Properties predicted by machine learning for known or invented materials (not simulated directly)

When Mg<sub>6</sub>Ga<sub>2</sub>Co<sub>12</sub>Si<sub>3</sub>Ru (space group P4/mmm) is calculated with ML-r2SCAN meta-GGA, the formation energy is -0.15 eV/atom.
When glassy Si<sub>0.66</sub>B<sub>0.2</sub>Al<sub>0.14</sub>O<sub>x</sub> is calculated with ML-r2SCAN+rVV10 (remark: a learned potential made the glass), the density is 2.18 g/cm³.
When a dilute Pd solute in Cr (space group Im-3m) is calculated with ML-r2SCAN meta-GGA, the heat of solution from its element is 0.51 eV.
We ran ML-r2SCAN+rVV10 on a (10-13) slab of K<sub>2</sub>Pt(SH)<sub>6</sub> (space group P-3) (from the bulk band edges) and found that its ionization energy is 5.43 eV.